# Predictions of a model fitted to DFT for materials that may not exist

[ML-r²SCAN+rVV10] triclinic dipotassium tetraborate [P-1]: shear modulus = 24 GPa
[ML-DFT (r2SCAN)] melt-quenched amorphous Fe-B-Zr-Ga (17 at.% B, 17 at.% Zr and 8 at.% Ga, balance Fe) (remark: a learned potential made the glass): volumetric mass density = 7.2 g/cm³
[ML-DFT (r2SCAN)] orthorhombic TiIr5 [Cmmm]: bulk resistivity at room temperature = 20 μΩ-cm
[ML-DFT (PBEsol)] orthorhombic CaAgAuGa2 [Imm2]: formation energy per atom = -0.4 eV per atom